These calculated values have been blurred a little, so none is exact

According to approximate HSE06 hybrid DFT, the complex formed by a C substitutional on O and a C substitutional on O in alpha-alumina (space group No. 167) (remark: a level of C_O–C_O may be missing) has a charge-state transition level (2+/1+) referenced to the VBM of 3.43 eV.
According to approximate r2SCAN meta-GGA, Zr interstitial migration in molybdenum disulfide (space group No. 194) (bulk 2H, doubly positive, unpaired electrons: 2) (remark: r2SCAN's barrier changed by -0.22 eV from the smaller supercell to the larger, so it may not be converged in the cell's size; The lowest form's or the saddle's largest moves, in the smaller cell and then in HSE06, add up to over 0.8 Å, so HSE06's value is less sure) has an E_m in the (0 0 1) plane of 1.32 eV.
According to approximate HSE06 hybrid DFT, the complex formed by a Si vacancy defect and antisite C on the Si sublattice in 4H-silicon carbide (remark: C_Si–v_Si can rearrange into a lower defect) has a charge-state transition level (2−/3−) referenced to the VBM of 3.11 eV.
At the approximate HSE06 hybrid DFT level, the complex formed by O in an interstitial position and a Sb substitutional on Si in zinc-blende SiGe (space group No. 216) (ordered alloy) shows a binding energy of the complex (positive = bound) for neutral pair from neutral constituents of 0.55 eV.
According to approximate HSE06 hybrid DFT, the complex formed by a Sr substitutional on La and a Hf substitutional on Al in rhombohedral lanthanum aluminate has a binding energy of the complex (positive = bound) for (Hf_{Al}–Sr_{La}) (q = +1) formed from Hf_{Al} (q = +1) + Sr_{La} (q = 0) of 0.25 eV.
According to approximate r2SCAN meta-GGA, N interstitial migration in gallium antimonide (space group No. 216) (zinc-blende, net charge 0, unpaired electrons: 1) (remark: The search reached its limit of time before it had tried every likely hop, so a lower path is likelier than usual; The final single points moved r2SCAN's barrier by +0.23 eV, so it depends on the k-points, or on which electronic state a run finds) has a 3D migration barrier of 0.61 eV.
At the approximate HSE06 hybrid DFT level, the complex formed by a Sr substitutional on Hf and a Ca substitutional on Hf in monoclinic hafnium oxide (remark: the host may rearrange around Ca_Hf–Sr_Hf(0); the host may rearrange around Ca_Hf–Sr_Hf(-1)) shows a charge-state transition level (0/1−) referenced to the VBM of 0.75 eV.
At the approximate HSE06 hybrid DFT level, a nitrogen–boron divacancy in hexagonal boron nitride (remark: the host may rearrange around v_B–v_N(-2)) shows a charge-state transition level (1−/2−) referenced to the VBM of 4.28 eV.
At the approximate HSE06 hybrid DFT level, the complex formed by an In substitutional on Ga and a C substitutional on As in zinc-blende gallium arsenide shows a binding energy of the complex (positive = bound) for n-type limit, E_F = E_c of -0.18 eV.
According to approximate HSE06 hybrid DFT, Ru migration by the interstitial mechanism in ZrO2 (space group P21/c) (monoclinic, charge +1, unpaired electrons: 1) has an E_m in the (1 0 0) plane of 2.85 eV.
At the approximate HSE06 hybrid DFT level, an oxygen divacancy in bixbyite yttrium oxide shows a binding energy of the complex (positive = bound) for (Vac_{O}–Vac_{O}) (q = 0) formed from Vac_{O} (q = 0) + Vac_{O} (q = 0) of -0.18 eV.
According to approximate HSE06 hybrid DFT, the complex formed by H in an interstitial position and a F substitutional on O in tetragonal strontium titanate (space group No. 140) (remark: sensitive to the host's soft mode; the perfect host can distort, which the reference lacks) has a binding energy of the complex (positive = bound) for E_F = E_v + E_g/2 of -0.11 eV.
According to approximate HSE06 hybrid DFT, the complex formed by an O interstitial and a Ge substitutional on Ga in β-gallium oxide (space group No. 12) has a charge-state transition level (2+/1+) referenced to the VBM of 1.26 eV.
According to approximate r2SCAN meta-GGA, Sb interstitial migration in YAG (space group No. 230) (garnet, net charge +5) (remark: In r2SCAN a form with the displaced host atom further from the guest, or the host further rearranged, lies up to 0.6 eV below the lowest compact form) has a 3D migration barrier of 2.61 eV.
At the approximate HSE06 hybrid DFT level, the complex formed by a S substitutional on O and a F substitutional on O in quartz (silica) (space group No. 154) (remark: the host may rearrange around F_O–S_O(+2)) shows a binding energy of the complex (positive = bound) for (F_{O}–S_{O}) (q = +2) formed from F_{O} (q = +1) + S_{O} (q = +1) of -0.68 eV.
At the approximate r2SCAN meta-GGA level, Cl interstitial migration in tin monoxide (space group No. 129) (tetragonal, singly negative) shows an E_m in the (0 0 1) plane of 0.52 eV.